Properties predicted by machine learning for real and hypothetical materials (not simulated directly):

crystal; space group; functional; result
K2HfF6; C2/c, #15; ML-r²SCAN0; electronic permittivity 2.1
BiGeSbO6; P-31c; ML-r²SCAN; electronic permittivity 4.6
MgCrO(PO4); C2/c; ML-r²SCAN+U and HSE06; electronic permittivity 3.3
BeSnO3; Pbca; ML-r²SCAN; electronic permittivity 3.7
LaGaB2S3O7; Pca21, #29; ML-r²SCAN; electronic permittivity by r2SCAN 3.6
MgAlSbTe; Pca21, #29; ML-HSE06, on the structure from r²SCANh; electronic permittivity in HSE06 7.0
Zn4TeS3; P-43m, #215; ML-r²SCAN; electronic permittivity by r2SCAN 6.1
KNbP6; Cc, #9; ML-r²SCAN; electronic permittivity 9
AgAlSiSe4; I-4, #82; ML-r²SCAN; electronic permittivity 6.1
La2O2(TeO3); P21/c, #14; ML-r²SCAN; electronic permittivity by r2SCAN 4.1
MgBeHfO4; Pnma, #62; ML-r²SCAN; electronic permittivity by r2SCAN 3.5
KRb3Ga4Hg2O10; I-42d; ML-HSE; electronic permittivity 3.2
KRb3Ba10F24; P1; ML-r²SCAN; electronic permittivity by r2SCAN 2.2
ScMn2SbSe2O12; Pmmm, #47; ML-r²SCAN+U and HSE06; electronic permittivity 3.7
Ba2HfSe2S2; I4/mmm, #139; ML-HSE; electronic permittivity 6.3
MgB3SiP5; P21, #4; ML-r²SCAN; electronic permittivity by r2SCAN 10
Cu2ZnSiTe2S2; Fmm2, #42; ML-HSE; electronic permittivity 7.6
NaNdGaRh3O8; R-3m, #166; ML-HSE06, on the structure from r²SCANh; electronic permittivity in HSE06 5.3
Hg16Cd16O31Se; Cm, #8; ML-HSE; electronic permittivity 4.6
Zn7Fe2Ni7H14O24; P21, #4; ML-r²SCAN+U+rVV10 and HSE06; electronic permittivity 3.6
Bi2Ge4O11; C2/c, #15; ML-HSE06, on the structure from r²SCAN+rVV10; electronic permittivity in HSE06 3.7
CaMnTeO6; P312, #149; ML-HSE; electronic permittivity 3.9
Na2Zn(SeO4)2·2H2O; P-1; ML-r²SCAN; electronic permittivity by r2SCAN 2.7
RbNbSe5S3; P21/c, #14; ML-r²SCANh; electronic permittivity 5.7
Ba3Ta2O8; R-3m, #166; ML-r²SCANh; electronic permittivity 3.3
Sr3Cd3Ga2B6O18; R3m, #160; ML-r²SCAN; electronic permittivity by r2SCAN 3.2
V3SbRu3AuO19; P-1; ML-r²SCAN; electronic permittivity by r2SCAN 9
Zn9In6As24Se20S16; Cm, #8; ML-r²SCAN; electronic permittivity by r2SCAN 8
SbB3O6; P63mc, #186; ML-r²SCAN; electronic permittivity by r2SCAN 3.2
KCl; Fm-3m, #225; ML-HSE; electronic permittivity 2.2
Ba2CuReN4; P21/m, #11; ML-HSE; electronic permittivity 5.5
BaSr3Al2Zn2F18; I4/mmm, #139; ML-r²SCAN; electronic permittivity 2.2